Learned estimates of DFT results for known or invented materials:

[ML-r²SCAN+rVV10 with HSE06 band edges] MgTi2O5(001) on top of CaMg2Bi2(01-11), coincidence cell 3: barrier height for holes going from MgTi2O5 to CaMg2Bi2 = -4.45 eV
[ML-r²SCAN+rVV10 with HSE06 band edges] R-3m Sb2Te3(0001) on I4mm Pb2ZrTiO6(110) [perovskite (100)]: barrier height for holes going from Sb2Te3 to Pb2ZrTiO6 = 0.89 eV
[ML-r²SCAN+rVV10 with HSE06 band edges] ScAlO3(001) on top of Cs2GeF6(111): barrier height for holes going from ScAlO3 to Cs2GeF6 = 4.07 eV
[ML-r²SCAN+rVV10 with HSE06 band edges] AlF3(0001) on top of BiO2(111): barrier height for holes going from AlF3 to BiO2 = -3.35 eV
[ML-r²SCAN+rVV10 with HSE06 band edges] InGaAs2(001) [zincblende (100)] on top of B(01-12): barrier height for holes going from InGaAs2 to B = -0.07 eV
[ML-r²SCAN+rVV10 with HSE06 band edges] Ba2ZrS4(110) on top of cubic C(111): barrier height for holes going from Ba2ZrS4 to C = 0.13 eV
[ML-r²SCAN+rVV10 with HSE06 band edges] P42/mnm MgSb2O6(100) on Fm-3m TbN(100) (remark: 4f levels left out): barrier height for holes going from MgSb2O6 to TbN = -3.21 eV
[ML-r²SCAN+rVV10 with HSE06 band edges] P-3m1 CaMg2As2(10-11) on Pn-3m Cu2O(110): barrier height for holes going from CaMg2As2 to Cu2O = 0.75 eV